ML estimates for materials that may not exist (not calculations).

According to ML-DFT-r2SCAN, LiI (space group P63mc) has a hole polaron binding of 112 meV.
At the ML-DFT-r2SCAN level, BiMg2PaO6 (space group R3, rhombohedral) shows a hole polaron binding of 275 meV.
According to ML-DFT-r2SCAN, Ca5Ge2N6 (space group Fmmm, orthorhombic) has a hole polaron binding of 151 meV.
At the ML-DFT-r2SCAN level, Zn2In5P3S5 (space group Pm, monoclinic) shows a hole polaron binding of 35 meV.
According to ML-r2SCAN+rVV10 and r2SCAN, Sc2Ge5Se6S6 (space group Pm, monoclinic) has a hole polaron binding of 36 meV.
According to ML-DFT-r2SCAN, HfTa2GeN6 (space group C2/m, monoclinic) has a hole polaron binding of 82 meV.
At the ML-DFT-r2SCAN level, CaAlGeH (space group P3m1, trigonal) shows a hole polaron binding of 18.2 meV.
According to ML-DFT-r2SCAN, aluminum orthoborate (space group R-3c, rhombohedral) has a hole polaron binding of 393 meV.
At the ML-DFT-r2SCAN level, Sm3CuO6 (space group P2/m, monoclinic) shows a hole polaron binding of 173 meV.
At the ML-DFT-r2SCAN level, Ta5Ag25Se2S3O20 (space group P4/nmm, tetragonal) shows a hole polaron binding of 67 meV.
According to ML-r2SCAN+rVV10 and r2SCAN, Al5CuSn4Se4S10 (space group R-3) has a hole polaron binding of 54 meV.
According to ML-r2SCAN+rVV10 and r2SCAN, BaCaCdAs2 (space group Cmc21, orthorhombic) has a hole polaron binding of 17.7 meV.
At the ML-DFT-r2SCAN level, MgCu3Ag2WO8 (space group P1, triclinic) shows a hole polaron binding of 143 meV.
According to ML-DFT-r2SCAN, AlAu3O6 (space group P1, triclinic) has a hole polaron binding of 73 meV.
At the ML-DFT-r2SCAN level, HfGe2O6 (space group P42/mnm, tetragonal) shows a hole polaron binding of 265 meV.
At the ML-r2SCAN+rVV10 and r2SCAN level, MgHgZn2S4 (space group I-42m, tetragonal) shows a hole polaron binding of 50 meV.
According to ML-DFT-r2SCAN, silver pertechnetate (space group I41/a, tetragonal) has a hole polaron binding of 113 meV.
At the ML-DFT-r2SCAN level, Mg2ScO2(PO4) (space group C2/c) shows a hole polaron binding of 470 meV.
At the ML-DFT-r2SCAN level, ScCuSe2 (space group P21/c) shows a hole polaron binding of 19.7 meV.
At the ML-r2SCAN+rVV10 and r2SCAN level, Ag2CdSnSe2S2 (space group Fmm2) shows a hole polaron binding of 14.5 meV.
According to ML-r2SCAN+rVV10 and r2SCAN, AgBS2 (space group R3c) has a hole polaron binding of 37 meV.
At the ML-r2SCAN+rVV10 and r2SCAN level, Rb2AgHoBr6 (space group Fm-3m, cubic) shows a hole polaron binding of 98 meV.
According to ML-r2SCAN+rVV10 and r2SCAN, Sc2SnTe4 (space group C2/m, monoclinic) has a hole polaron binding of 13.6 meV.
According to ML-r2SCAN+rVV10 and r2SCAN, Hg(BrO3)2 (space group P21, monoclinic) has a hole polaron binding of 201 meV.
At the ML-DFT-r2SCAN level, LiAs(PO4)2 (space group I-4m2, tetragonal) shows a hole polaron binding of 416 meV.
At the ML-DFT-r2SCAN level, Ce7Zr7Cu4O32 (space group R-3, rhombohedral) shows a hole polaron binding of 266 meV.
According to ML-r2SCAN+rVV10 and r2SCAN, CaY2Mg3Se2S6 (space group P-4, tetragonal) has a hole polaron binding of 77 meV.
At the ML-DFT-r2SCAN level, La2Zr2O5Se2 (space group P21212, orthorhombic) shows a hole polaron binding of 132 meV.
At the ML-DFT-r2SCAN level, Ca3W2N6 (space group Imm2) shows a hole polaron binding of 143 meV.
At the ML-DFT-r2SCAN level, SrGaSnH (space group P3m1) shows a hole polaron binding of 7.6 meV.
According to ML-DFT-r2SCAN, RhAlO3 (space group P63/mmc, hexagonal) has a hole polaron binding of 168 meV.
According to ML-r2SCAN+rVV10 and r2SCAN, cubic double perovskite cesium silver antimony iodide has a hole polaron binding of 21.9 meV.